Machine-learning estimates, not calculations

Calculations on a CuPd(110) coating on CaF2(111) with ML-estimated r2SCAN+rVV10 (remark: this method failed a lab check: a work of adhesion's change between two substrates) yield a work of separation of 0.53 J/m^2.
With ML-estimated r2SCAN+rVV10, we obtain for P21/c Ba2Bi2O5(100) on I-42m Zr3GeO8(101) a work of separation of 1.25 J/m^2.
Calculations on tetragonal TaO2(110)/tetragonal SrS2(112) with ML-estimated r2SCAN+rVV10 (remark: this method failed a lab check: work of separation) yield a work of separation of 1.56 J/m^2.
With ML-estimated r2SCAN+rVV10, we obtain for cubic ZrRh3(110)/C15 MgCu2(110) a work of separation of 4.15 J/m^2.
With ML-estimated r2SCAN+rVV10, we obtain for Pm-3m LaMg(110) on P6/mmm YGa2(10-11) a work of separation of 1.96 J/m^2.
With ML-estimated r2SCAN+rVV10, we obtain for Pm-3m ZrRh3(110) on Pm-3m SrMnO3(110) (remark: this method failed a lab check: work of separation) a work of separation of 2.86 J/m^2.
Calculations on Fm-3m Li3Sb(110) on Fm-3m RbF(100) with ML-estimated r2SCAN+rVV10 yield a work of separation of 0.44 J/m^2.
With ML-estimated r2SCAN+rVV10, we obtain for Pu2C3-type Y2C3(110)/orthorhombic LaInO3(001) (remark: this method failed a lab check: work of separation) a work of separation of 2.62 J/m^2.